Estimates, from a fitted model

Columns: ML-estimated fundamental band gap [eV]; ML-estimated Young's modulus [GPa]; ML-estimated highest phonon frequency [cm⁻¹]
Ag4SeS 0.58 36.6 270
Cs3Sb1.8I0.2Cl9 2.78 17.4 310
Gd2Mo0.9S0.1O6 3.35 128 930
Cu1.66Li0.34SnS3 1.17 63 430
Bi2O0.03S2.97 1.24 49.9 320
NdAs0.92P0.08O4 5.38 146 890
SrBaMgB6O12 6.94 99 1500
Ca0.25Mg0.75B4O7 8.89 274 1300
CdIn1.6Al0.4Te4 1.47 38.4 280
TeMn0.12Pb0.88 0.42 56 62
Ho3NiGaS7 1.78 94 420
Cl0.95Br0.05 3.09 10.1 520
CdSe0.51O0.49 1.50 47.3 430
LiZn0.85Cu0.15BO3 2.78 100 1300
KBe1.92Cu0.08BO3F2 5.34 85 1400
Cs2SrLa2S5 3.63 55 260
Sn0.44Ca0.56Se 1.15 62 200
PbNbI5O16 3.16 47.4 880
CuGaS1.28Se0.72 2.13 90 360
InGa6Se10 2.37 54 300
SrSc0.01La1.99Ti3O10 3.35 197 840
KAgSnSe3 1.61 27.2 240
Cs0.1K0.9BiS2 1.33 53 260
NCl2 3.69 11.9 1200
Ag12As4S13 2.05 20.2 370
K11Tl6Cl29 3.15 17.1 290
LaSmV2O8 3.43 111 890
VCo2HO5 2.24 98 1900
NaEuSiS4 1.88 41.2 530
Y0.99Eu0.01PO4 8.57 162 1100
Lu0.37Tb0.63VO4 [No. 141] 3.57 137 900
CuAl0.5Ga0.5S2 2.90 95 440